# ML estimates (not first-principles results)

1. RbICl (I4/mmm): ML-r²SCAN + SOC spin-splitting coefficient αCB 0.0000 eV Å
2. BiTlF₆ (R3̄): ML-r²SCAN + SOC spin-splitting coefficient αCB 0.0000 eV Å
3. TiIn₁₂Ga₄PtO₁₆ (P1̄): ML-r²SCAN + SOC spin-splitting coefficient αCB 0.0000 eV Å
4. K2TiIBrCl4 (I4/mmm): ML-r²SCAN + SOC spin-splitting coefficient αCB 0.0000 eV Å
5. SrGeF₄ (P4/nmm): ML-r²SCAN + SOC spin-splitting coefficient αCB 0.0000 eV Å
6. Ba3MgTa2Te9 (P-3m1): ML-r²SCAN + SOC spin-splitting coefficient αCB 0.0000 eV Å
7. PrHBr2 (P63/mmc): ML-r²SCAN + SOC spin-splitting coefficient αCB 0.0000 eV Å
8. PbAc2Br8 (C2/m): ML-r²SCAN + SOC spin-splitting coefficient αCB 0.0000 eV Å
9. Ca₂SeO₅ (P2₁/c): ML-r²SCAN + SOC spin-splitting coefficient αCB 0.0000 eV Å
10. Al₂AgInF₆ (Fm3̄m): ML-r²SCAN + SOC spin-splitting coefficient αCB 0.0000 eV Å
11. NaCa₂Al₄(CO₃)₄(OH)₈I (P4/nmm): ML-r²SCAN + SOC spin-splitting coefficient αCB 0.0000 eV Å
12. C4H12S14P2Zn (P-1): ML-r²SCAN + SOC spin-splitting coefficient αCB 0.0000 eV Å
13. KBrO₄ (Pnma): ML-r²SCAN + SOC spin-splitting coefficient αCB 0.0000 eV Å
14. LiMg₂PSe (P4/mmm): ML-r²SCAN + SOC spin-splitting coefficient αCB 0.0000 eV Å
15. C₁₄H₁₅AlInCl₄NO₂ (P1̄): ML-r²SCAN + SOC spin-splitting coefficient αCB 0.0000 eV Å
16. Cs10KSn2Au9 (P212121): ML-r²SCAN + SOC spin-splitting coefficient αCB 0.2248 eV Å
17. KFeGe (P4/nmm): ML-r²SCAN + SOC spin-splitting coefficient αCB 0.0000 eV Å
18. Ag16Ga8B8OS31 (P1): ML-r²SCAN + SOC spin-splitting coefficient αCB 0.0678 eV Å
19. RbTl₂AlF₆ (Fm3̄m): ML-r²SCAN + SOC spin-splitting coefficient αCB 0.0000 eV Å
20. Ba₂WO₅ (P2₁): ML-r²SCAN + SOC spin-splitting coefficient αCB 0.1489 eV Å
21. H7Pd3C8N (Imm2): ML-r²SCAN + SOC spin-splitting coefficient αCB 0.1084 eV Å
22. Ba3Sb2O6 (C2/m): ML-r²SCAN + SOC spin-splitting coefficient αCB 0.0000 eV Å
23. BaAu₂SiSe₂S₂ (C2): ML-r²SCAN + SOC spin-splitting coefficient αCB 0.1816 eV Å
24. C10H10Br2SnP2 (Pnnm): ML-r²SCAN + SOC spin-splitting coefficient αCB 0.0000 eV Å